Estimates from a network trained on simulations for materials that may not exist.

compound, symmetry, theory, remark, predicted band-gap energy [eV]
Tb3SbO7, "Pnma, No. 62", ML-HSE06, 4f levels left out, 4.72
CaAs2N4, "Cc, No. 9", ML-GW (G0W0 from r2SCAN), -, 4.41
MgLaN, "P4/nmm, No. 129", ML-HSE06, -, 0.00
Ba3Cu2Zn2Mg4, "P-3m1, No. 164", ML-HSE06, -, 0.00
MgAl2GeN4, "Pmn21, No. 31", ML-HSE06, -, 4.85
B23Cu18N23, "P-6m2, No. 187", ML-HSE06, -, 0.51
Al2(TeO3)3, P21/c, ML-HSEsol, -, 4.79
Ni15Sb2Te2, "Amm2, No. 38", ML-HSE06, -, 0.00
CaBr4, P-1, ML-HSE06, -, 2.92
Li7Eu3Ti2P3S18, "I41/acd, No. 142", ML-evGW0, -, 1.72
CsInHg2Cl8, Cm, ML-HSE06, -, 3.91
Ti3GeO8, "C222, No. 21", ML-DD-RSH-CAM with spin-orbit coupling, -, 4.87
SrIn2ZrN4, R3m, ML-HSE06, -, 1.60
NiVO(AsO4), Pnma, ML-HSE06, -, 3.01
Ca2Ga2Al2As4SeS, P3m1, ML-HSE06, -, 1.60
MgIn2Se2S2, "C2, No. 5", ML-HSE06, -, 2.49
CsAg2S2, "I4/mmm, No. 139", ML-HSE06, -, 0.00
Na24Nb7PO32, "R3m, No. 160", ML-HSE06, -, 5.15
Hg2CdZnS4, "Pmn21, No. 31", ML-HSE06, -, 1.46
Sr2Ca3Gd4B4O17, "Pbca, No. 61", an ML model of an optimally tuned hybrid with spin-orbit coupling, -, 7.14
CaIrGe, "P21/m, No. 11", ML-HSE06, -, 0.00
Ba3Zn2S2I4F2, "P2/m, No. 10", ML-HSE06, -, 3.78
Mn2Nb5Pb2O16, "Pnma, No. 62", ML-HSE06, -, 2.75
Rb3Na2CuP2, "P63/mmc, No. 194", ML-GW (G0W0 from r2SCAN), -, 1.34
AgInZrTe4, "C2/m, No. 12", ML-HSE06, -, 0.25
IrSb7Te16F48, "P1, No. 1", ML-HSE06, -, 0.96
Sr4Ga2Ir3O13, "P21, No. 4", ML-HSE06, -, 0.99
GdAcH6, "R-3m, No. 166", ML-HSE06, -, 1.59
Na3BiO4, "P2/c, No. 13", ML-evGW0, -, 3.57
Ca2PdF6, "R-3m, No. 166", ML-HSE06, -, 3.97
Na3Mg2NpS6, "C2/m, No. 12", ML-HSE06, -, 1.95
CrIr3Tc2(SO4)6, "P1, No. 1", ML-HSE06, -, 1.93